UScRh2Te2 (I-42d); ML-HSE; predicted band-gap energy: 0.9 eV
Zr19Si20 (Pmn21, #31); ML-r²SCAN; plasma frequency ω_p: 2.2 eV
interface of Sr0.5Pb0.5Zr0.5Hf0.5O3 with AgTaO3 (substrate: BaHf0.75Ge0.25O3(001)); an ML model of a dielectric-dependent hybrid with spin–orbit coupling (remark: this method failed a lab check); band offset VBM(Sr0.5Pb0.5Zr0.5Hf0.5O3) − VBM(AgTaO3): 0.2 eV
Ti8MnTe11 (Fm-3m, #225); ML-PBEsol with spin–orbit coupling; electron-phonon resistivity at 300 K: 139 micro-ohm cm
SrIn2O4 (Pnma), Sn on In's site, in the growth that favours it most; ML-r2SCAN with HSE06 band edges (remark: further charges may be stable); defect formation energy at mid-gap: -1.2 eV
AlN(10-10) [P63mc] grown on ZnSe(110) [F-43m]; ML-r2SCAN+rVV10 with HSE06 band edges; band offset VBM(AlN) − VBM(ZnSe): -1.4 eV
interface of AlAs0.9375Sb0.0625 with GaAs0.6875Sb0.3125 (substrate: GaAs(110)); ML-HSE06 with spin–orbit coupling (remark: this method failed a lab check); band offset CBM(GaAs0.6875Sb0.3125) − CBM(AlAs0.9375Sb0.0625): 0.1 eV
Ga4CoIr2Au (I-42m, #121); ML-r²SCAN; compression modulus: 171 GPa
InAlO2 (Pna21), O migration by the vacancy mechanism, charge: -2, path: the easiest; ML-HSE06 on a learned potential's paths; activation barrier for hopping: 0.9 eV
BiEuAs2 (R-3m, #166); ML-HSE; predicted band-gap energy: 0.0 eV
RhAlO3 (P63/m, #176); ML-r²SCAN; average lattice thermal conductivity κ_L at 300 K without isotope scattering (Boltzmann transport equation, r2SCAN): 58 W/m·K
Zn3NiGaO6 (R3m), at 300 K; ML-r²SCAN; k_L (no isotope scattering): 17 W/m·K
La3AsS3(21-31) surface (P63/m, #176); ML-r2SCAN+rVV10; γ_surf: 0.8 J m-2
Zr2Sc3TiO12 (Pbcn, #60); ML-r2SCANh; static dielectric constant ε_0: 27
CuB2O4 (R-3, #148), interchange of one B atom and one Cu atom, charge: 0; ML-r2SCAN+U; E_f (close antisite pair): 4.0 eV
Na2NbSe6 (C2/m, #12), interchange of one Na atom and one Nb atom, charge: 0; ML-r2SCAN+rVV10; E_f (close antisite pair): 1.6 eV